formula  space group  method  result
rhombohedral Au$_{6}$MgBa$_{2}$Ge  R$\bar{3}$m, rhombohedral  ML-r2SCAN meta-GGA  intraband plasma frequency 3.8 eV
orthorhombic Al$_{3}$SbTe$_{2}$  Immm, orthorhombic  ML-r2SCAN+rVV10, from the Fermi surface  ⟨ħω_p⟩ 5.2 eV
hexagonal Ga$_{3}$RhFe$_{2}$  P6$_{3}$/mmc, hexagonal  ML-r2SCAN meta-GGA  intraband plasma frequency 3.4 eV
rhombohedral GaFe$_{3}$C  R$\bar{3}$m, rhombohedral  ML-r2SCAN meta-GGA  intraband plasma frequency 1.7 eV
orthorhombic Cu$_{4}$Si$_{3}$  Amm2, orthorhombic  ML-r2SCAN meta-GGA  intraband plasma frequency 5.9 eV
orthorhombic Al2 Bi1 Sr6  Immm, orthorhombic  ML-r2SCAN meta-GGA  intraband plasma frequency 1.6 eV
cubic AuCo$_{7}$  Fm$\bar{3}$m, cubic  ML-r2SCAN meta-GGA  intraband plasma frequency 6.3 eV
tetragonal Rh$_{5}$Mo$_{4}$Mg  P4/mmm, tetragonal  ML-r2SCAN meta-GGA  intraband plasma frequency 6.5 eV
orthorhombic SnInIr  Cmce, orthorhombic  ML-r2SCAN meta-GGA  intraband plasma frequency 4.1 eV
monoclinic Ca$_{8}$Sr$_{4}$Ba  C2/m, monoclinic  ML-r2SCAN meta-GGA  intraband plasma frequency 2.2 eV
triclinic Pd$_{6}$Sn$_{8}$Zn$_{4}$La$_{3}$Ba  P1, triclinic  ML-r2SCAN meta-GGA  intraband plasma frequency 3.2 eV
Ti5Ag2Ge7  R32  ML-r2SCAN, from the Fermi surface  ⟨ħω_p⟩ 2.5 eV
tetragonal Sn$_{3}$Ce$_{4}$MgSr$_{2}$  P$\bar{4}$m2, tetragonal  ML-r2SCAN meta-GGA  intraband plasma frequency 1.3 eV
orthorhombic Al$_{5}$Pt$_{3}$Y$_{2}$  Cmc2$_{1}$, orthorhombic  ML-r2SCAN meta-GGA  intraband plasma frequency 3.4 eV
rhombohedral Ce$_{2}$HfAs$_{2}$Se$_{2}$  R$\bar{3}$m, rhombohedral  ML-r2SCAN, from the Fermi surface  ⟨ħω_p⟩ 1.5 eV
tetragonal InAgMg$_{14}$  P4/mmm, tetragonal  ML-r2SCAN meta-GGA  intraband plasma frequency 6.6 eV